Machine-learning estimates.

crystal & symmetry & system & method & remark & result \\
\hline
CdFe3Te4 & P-43m & - & ML-HSE06 & - & predicted bandgap 1.9 eV \\
LuRhO$_{3}$ & Pca2$_{1}$ & - & ML-r²SCAN & - & predicted bandgap 1.2 eV \\
Tl(0001) in contact with MoO$_{2}$(100) & - & - & ML-r2SCAN+rVV10 & this method failed a lab check & ideal work of separation 0.8 J m⁻² \\
ordered In$_{0.25}$Ga$_{0.75}$As & P$\bar{4}$3m & substitutional Mg impurity at the Ga site, in the growth that favours it most & ML-r2SCAN+rVV10 with HSE06 band edges & further charges may be stable & midgap formation energy 0.3 eV \\
MgAl$_{3}$GeP$_{5}$ & P$\bar{1}$ & - & ML-r²SCAN & - & shear modulus 43 GPa \\
Rh(111) in contact with PbO(001) & - & - & ML-r2SCAN+rVV10 with HSE06 band edges & - & electron injection barrier 0.8 eV \\
amorphous Si$_{0.6}$Ta$_{0.4}$O$_{x}$N$_{y}$ (N/(N+O) = 0.06) & - & - & an ML model of a learned potential & - & density (d) 4.2 g/cm3 \\
In0.625Al0.375As/Zn0.875Mg0.125Te on InAs(001) & - & - & ML-HSE06 + spin-orbit coupling & this method failed a lab check & valence band offset of In$_{0.625}$Al$_{0.375}$As with respect to Zn$_{0.875}$Mg$_{0.125}$Te 0.1 eV \\
Ta$_{3}$Re (211) surface & Fm$\bar{3}$m & - & ML-r²SCAN & - & vacuum work function 4.1 eV \\
amorphous Te$_{0.46}$B$_{0.45}$P$_{0.09}$O$_{1.82}$ & - & - & ML-r2SCAN with HSE06's shift & a learned potential made the glass; this method failed a lab check & predicted Tauc gap 3.8 eV \\
SbMgAlSe4 & Imma & Sb vacancy, in the growth that favours it most & ML-r2SCAN+rVV10 with HSE06 band edges & further charges may be stable & midgap formation energy 0.0 eV \\
SnIr2S3 & P21 & - & ML-r2SCAN+rVV10 & - & incompressibility 161 GPa \\
SrZrSi (112) surface & I4/mmm & - & ML-r2SCAN+rVV10 & - & vacuum work function 3.3 eV \\
MgS & P63/m & (10-11) surface & ML-r²SCAN & - & ionization potential (IP) 6.3 eV \\
amorphous Ti59Zn30Nb11 oxide & - & - & ML-r2SCAN+rVV10 & a learned potential made the glass & Young's modulus (Y) 110 GPa \\
Al$_{8}$SnO$_{14}$ (100) surface & C2/m & - & an ML model of the study of adsorption in HSE06 (starting from r2SCAN's structures) & - & energy of sulfur adsorption with the Heyd–Scuseria–Ernzerhof (HSE06) functional 1.8 eV \\